Surrogate-model predictions

SiGe(110) with a TiTc(111) overlayer
functional: ML-r2SCAN+rVV10
remark: this method failed a lab check: work of separation
separation work: 4.15 J/m2

P63/mmc Ru(0001) on P63/mcm Sc5Ge3(0001)
functional: ML-r2SCAN+rVV10
separation work: 3.45 J/m2

P6/mmm MgB2(0001) on Pnnm FeAs2(001)
functional: ML-r2SCAN+rVV10
remark: this method failed a lab check: work of separation
separation work: 3.27 J/m2

P63/mmc Be(0001) on Fm-3m Li3Sb(111)
functional: ML-r2SCAN+rVV10
remark: this method failed a lab check: work of separation
separation work: 1.05 J/m2

Ca3PN(110) with a ZrSe3(001) overlayer
functional: ML-r2SCAN+rVV10
separation work: 0.98 J/m2

P-6m2 WN(0001) on Fd-3m ScNi2(111)
functional: ML-r2SCAN+rVV10
separation work: 6.1 J/m2

NaO(10-10) with an YGe(010) overlayer
functional: ML-r2SCAN+rVV10
remark: this method failed a lab check: work of separation
separation work: 1.42 J/m2

V(110)–SnO2(101) interface
functional: ML-r2SCAN+rVV10
remark: this method failed a lab check: a work of adhesion's change between two substrates
ideal work of separation (W_sep): 5.3 J/m2

V(110)–TiB(101) interface
functional: ML-r2SCAN+rVV10
remark: this method has passed no lab check, and failed one on pairs that react
ideal work of separation (W_sep): 5.06 J/m2

Hf(0001)–NaTaO3(120) interface
functional: ML-r2SCAN+rVV10
remark: this method failed a lab check: a work of adhesion's change between two substrates
ideal work of separation (W_sep): 2.37 J/m2

LiOH(001) with a Bi2Ru2O7(110) overlayer
functional: ML-r2SCAN+rVV10
remark: this method failed a lab check: work of separation
separation work: 0.57 J/m2

Cmcm Pd3Te2(010) on Pm-3m TbHg(110)
functional: ML-r2SCAN+rVV10
separation work: 2.5 J/m2

BP(110) with a HfS2(0001) overlayer
functional: ML-r2SCAN+rVV10
separation work: 0.28 J/m2

ZnSnAs2(110) with a VTc(110) overlayer
functional: ML-r2SCAN+rVV10
remark: this method failed a lab check: work of separation
separation work: 2.8 J/m2

YFeO3(110) with a TaNi3(100) overlayer
functional: ML-r2SCAN+rVV10
remark: this method failed a lab check: work of separation
separation work: 2.81 J/m2

YAg(110) with a Nb5Se4(100) overlayer
functional: ML-r2SCAN+rVV10
separation work: 1.23 J/m2